ML-r2SCAN+rVV10 gives bilayer InSe$_2$Br (remark: this method failed a lab check) a work of adhesion of 0.249 J/m^2.
ML-r2SCAN+rVV10 gives bilayer 3R-MoO2 (remark: this method failed a lab check) a work of adhesion of 0.452 J/m^2.
ML-r2SCAN+rVV10 gives bilayer CaSrS$_2$Se$_6$ (remark: this method failed a lab check) a work of adhesion of 0.304 J/m^2.
ML-r2SCAN+rVV10 predicts that bilayer YCBr (remark: this method failed a lab check) has a work of adhesion of 0.226 J/m^2.
ML-r2SCAN+rVV10 predicts that bilayer VLiP2Se6 (remark: this method failed a lab check) has a work of adhesion of 0.249 J/m^2.
ML-r2SCAN+rVV10 predicts that bilayer P2S3 (remark: this method failed a lab check) has a work of adhesion of 0.231 J/m^2.
ML-r2SCAN+rVV10 predicts that bilayer NbRuTe$_4$ (remark: this method failed a lab check) has a work of adhesion of 0.372 J/m^2.
ML-r2SCAN+rVV10 predicts that bilayer Ta$_2$GeTe$_4$ (remark: this method failed a lab check) has a work of adhesion of 0.338 J/m^2.
ML-r2SCAN+rVV10 predicts that bilayer LiGaI4O12 (remark: this method failed a lab check) has a work of adhesion of 0.714 J/m^2.
ML-r2SCAN+rVV10 gives bilayer CsCd5Cl11 (remark: this method failed a lab check) a work of adhesion of 0.262 J/m^2.
ML-r2SCAN+rVV10 predicts that bilayer LaCI (remark: this method failed a lab check) has a work of adhesion of 0.227 J/m^2.
ML-r2SCAN+rVV10 gives bilayer CaMgP$_2$Se$_6$ (remark: this method failed a lab check) a work of adhesion of 0.222 J/m^2.